props['the gallium tin telluride Ga6SnTe5']['ML-estimated band gap'] = '1.07 eV'
Figure 3. Structure of the potassium gallium telluride KGaTe2, whose ML-estimated fundamental band gap is 1.60 eV.